Machine-learning estimates, not calculations

Within surrogate r²SCAN+rVV10, Pnma CoB(110) on Pm-3m KMnF3(100) (remark: this method failed a lab check: work of separation) is found to have an ideal work of separation of 1.33 J m-2. Within surrogate r²SCAN+rVV10, Fm-3m ScSe(100) on F-43m AlAs(100) (remark: this method failed a lab check: work of separation) is found to have an ideal work of separation of 1.35 J m-2. Within surrogate r²SCAN+rVV10, the Nb5Se4(100)/CuInS2(110) interface (remark: this method failed a lab check: work of separation) is found to have an ideal work of separation of 0.37 J m-2. the Ni3N(10-11)/BaNiO3(10-10) interface was studied in surrogate r²SCAN+rVV10 (remark: this method failed a lab check: work of separation), where its ideal work of separation equals 1.62 J m-2. Within surrogate r²SCAN+rVV10, the GeSe(100)/RbIO3(11-20) interface is found to have an ideal work of separation of 0.32 J m-2. Within surrogate r²SCAN+rVV10, Pnma ZrGe(110) on Fm-3m Rb2Se(110) (remark: this method failed a lab check: work of separation) is found to have an ideal work of separation of 1.07 J m-2. Within surrogate r²SCAN+rVV10, the PdTe2(0001)/Na3Sb(0001) interface (remark: this method failed a lab check: work of separation) is found to have an ideal work of separation of 0.57 J m-2. Within surrogate r²SCAN+rVV10, the Cr3C2(101)/Y5Si3(10-10) interface is found to have an ideal work of separation of 3.51 J m-2. Pbca PdSe2(001) on I-4 ZnIn2Se4(001) was studied in surrogate r²SCAN+rVV10, where its ideal work of separation equals 0.48 J m-2. Within surrogate r²SCAN+rVV10, the Ti2C(100)/SnS2(0001) interface (remark: this method failed a lab check: work of separation) is found to have an ideal work of separation of 3.35 J m-2. Pnnm CuSe2(101) on C2/m TiO(20-1) was studied in surrogate r²SCAN+rVV10, where its ideal work of separation equals 2.83 J m-2. Within surrogate r²SCAN+rVV10, the SnS2(0001)/MgBe2N2(0001) interface is found to have an ideal work of separation of 0.38 J m-2. Within surrogate r²SCAN+rVV10, the Ti2AlN(0001)/tetragonal ZrO2(001) interface (remark: this method failed a lab check: work of separation) is found to have an ideal work of separation of 3.32 J m-2. the PdCoO2(0001)/ScNi2(111) interface was studied in surrogate r²SCAN+rVV10, where its ideal work of separation equals 5.46 J m-2. the Dy(10-11)/Sr(0001) interface was studied in surrogate r²SCAN+rVV10, where its ideal work of separation equals 1.23 J m-2. Within surrogate r²SCAN+rVV10, Fm-3m InTe(100) on Pnma YCuS2(100) (remark: this method failed a lab check: work of separation) is found to have an ideal work of separation of 0.55 J m-2.